Surrogate-model predictions

1. Fm-3m ZrN(100) on P6/mmm ScB2(10-11): ML-estimated r2SCAN+rVV10 W_sep 1.97 J m-2
2. Ir (100)/Sr (10-10): ML-estimated r2SCAN+rVV10 W_sep 3.26 J m-2
3. V3Ge (111)/Ag (111): ML-estimated r2SCAN+rVV10 W_sep 2.49 J m-2
4. Nb3Sn (110)/Hf5Si3 (10-10): ML-estimated r2SCAN+rVV10 W_sep 5.27 J m-2
5. P42/mnm Ti2N(110) on Im-3m V(110): ML-estimated r2SCAN+rVV10 W_sep 3.95 J m-2
6. Au (110)/MgAg (110): ML-estimated r2SCAN+rVV10 W_sep 2.61 J m-2
7. FeCo (110)/W2B (211): ML-estimated r2SCAN+rVV10 W_sep 5.39 J m-2
8. MoO2 (−101)–Ca (001) interface: ML-estimated r2SCAN+rVV10 (remark: this method has passed no lab check, and failed one on pairs that react) W_sep 2.53 J m-2
9. NiGe (001)/Ta2N (10-10): ML-estimated r2SCAN+rVV10 W_sep 3.13 J m-2
10. R-3m MgAl2Se4(0001) on F-43m BP(111)B: ML-estimated r2SCAN+rVV10 W_sep 0.22 J m-2
11. LaCd (111)/ThRh3 (111): ML-estimated r2SCAN+rVV10 W_sep 3.26 J m-2
12. Sc3InN (100)/tetragonal MoO2 (001): ML-estimated r2SCAN+rVV10 W_sep 3.06 J m-2
13. V (110)/NbIr (110): ML-estimated r2SCAN+rVV10 W_sep 5.77 J m-2
14. P63/mcm Ti5Si3(0001) on Pm-3m SmRh(111): ML-estimated r2SCAN+rVV10 W_sep 3.73 J m-2
15. Pm-3m CoAl(110) on P213 RuSi(110): ML-estimated r2SCAN+rVV10 (remark: this method failed a lab check: work of separation) W_sep 4.19 J m-2
16. P21/c MoO2(10-1) on Fm-3m LiF(100): ML-estimated r2SCAN+rVV10 (remark: this method failed a lab check: work of separation) W_sep 0.23 J m-2
17. MoB2 (01−12)–NiAl (110) interface: ML-estimated r2SCAN+rVV10 (remark: this method has passed no lab check, and failed one on pairs that react) W_sep 3.01 J m-2
18. Sn (100)/CeO2 (111): ML-estimated r2SCAN+rVV10 (remark: this method failed a lab check: work of separation) W_sep 0.95 J m-2
19. W5Si3 (110)/LiPd (10-10): ML-estimated r2SCAN+rVV10 W_sep 3.62 J m-2
20. LaCu2 (0001)/Sr3GaN3 (0001): ML-estimated r2SCAN+rVV10 (remark: this method failed a lab check: work of separation) W_sep 1.76 J m-2
21. Na (110)/NiAs (10-10): ML-estimated r2SCAN+rVV10 W_sep 1.5 J m-2
22. Mo3Ga (100)/NiSi (001): ML-estimated r2SCAN+rVV10 W_sep 4.37 J m-2
23. Na2O (110)–Sb (0001) interface: ML-estimated r2SCAN+rVV10 (remark: this method failed a lab check: a work of adhesion's change between two substrates) W_sep 0.47 J m-2
24. ZrSi (010)/Pb2ZrTiO6 (110) [perovskite (100)]: ML-estimated r2SCAN+rVV10 (remark: this method failed a lab check: work of separation) W_sep 1.15 J m-2
25. Fm-3m Pd(100) on I-4 Zr3Te(100): ML-estimated r2SCAN+rVV10 W_sep 4.15 J m-2
26. TaGe2 (10-10)/GaAs (110): ML-estimated r2SCAN+rVV10 (remark: this method failed a lab check: work of separation) W_sep 1.55 J m-2
27. Ni3P (110)/ThNi2 (0001): ML-estimated r2SCAN+rVV10 W_sep 3.5 J m-2
28. R-3c TeO3(01-12) on Pmc21 AlGaN2(010) [wurtzite (10-10)]: ML-estimated r2SCAN+rVV10 W_sep 1.91 J m-2
29. MoC (10-10)/GaTe (20-1): ML-estimated r2SCAN+rVV10 (remark: this method failed a lab check: work of separation) W_sep 0.46 J m-2
30. Fm-3m CoSi2(110) on I4/mcm W2B(001): ML-estimated r2SCAN+rVV10 W_sep 5 J m-2
31. SiTe2 (01-11)/Bi2Te3 (0001): ML-estimated r2SCAN+rVV10 (remark: this method failed a lab check: work of separation) W_sep 0.18 J m-2
32. NbRu (111)/ZnGeN2 (010): ML-estimated r2SCAN+rVV10 (remark: this method failed a lab check: work of separation) W_sep 3.64 J m-2